PtRh4Mg5 [P4/mmm] was studied in ML-r2SCAN meta-GGA, where its elastic stiffness C33 equals 200 GPa.
Within ML-r2SCAN meta-GGA, Au₄IrRh [Amm2, orthorhombic] is found to have an elastic stiffness C33 of 241 GPa.